Machine-learning estimates, not calculations

crystal, functional, remark, ideal work of separation [J/m²]
tetragonal V₃B₂(201)/cubic HoTl(100), ML-estimated r²SCAN+rVV10, -, 3.4
cubic Mo₃Si(110)/cubic CaS(100), ML-estimated r²SCAN+rVV10, this method failed a lab check: work of separation, 1.7
cubic TiRu(110)/orthorhombic Pb₂OClF(111), ML-estimated r²SCAN+rVV10, this method failed a lab check: work of separation, 2.1
Be(0001) on Mo-ended SrMoO3(001) (cubic perovskite structure), ML-estimated r²SCAN+rVV10, "this method has passed no lab check, and failed one on pairs that react", 1.9
monoclinic TaON(100)/tetragonal Ba₄Sb₂O(001), ML-estimated r²SCAN+rVV10, -, 1
tetragonal Ta₅Si₃(110)/cubic VTc(110), ML-estimated r²SCAN+rVV10, -, 5
Ca(001) on Ti-ended Ti2GaC(0001) (211 MAX structure), ML-estimated r²SCAN+rVV10, "this method has passed no lab check, and failed one on pairs that react", 2
monoclinic CoGe(001)/tetragonal BaTiO₃(100), ML-estimated r²SCAN+rVV10, this method failed a lab check: work of separation, 2
monoclinic Te₂O₅(100)/cubic CdTe(111)A, ML-estimated r²SCAN+rVV10, -, 1
cubic Al(100)/trigonal SrMg₂Sb₂(0001), ML-estimated r²SCAN+rVV10, this method failed a lab check: work of separation, 0.8
hexagonal YCo₅(101̄0)/tetragonal Hf₂Si(211), ML-estimated r²SCAN+rVV10, -, 4.6
cubic Pb(100)/orthorhombic Ag₂BaSnS₄(001), ML-estimated r²SCAN+rVV10, this method failed a lab check: work of separation, 0.5
Im-3m Nb(110) on Im-3m Mo(111), ML-estimated r²SCAN+rVV10, -, 4.4
Na(110) on SiO2(100) (rutile structure), ML-estimated r²SCAN+rVV10, this method failed a lab check: a work of adhesion's change between two substrates, 0.7
orthorhombic Zr₃AlN(001)/cubic Ir₂P(111), ML-estimated r²SCAN+rVV10, -, 4.2
cubic CdTe(111)A/rhombohedral SmSI(0001), ML-estimated r²SCAN+rVV10, -, 0.2
cubic ZrC(100)/orthorhombic ZrSi₂(010), ML-estimated r²SCAN+rVV10, -, 2.6
Pmmn CuTe(001) on Pm-3n V3Ge(111), ML-estimated r²SCAN+rVV10, -, 2.3
tetragonal CdSnAs₂(110)/tetragonal MnO₂(100), ML-estimated r²SCAN+rVV10, -, 1.2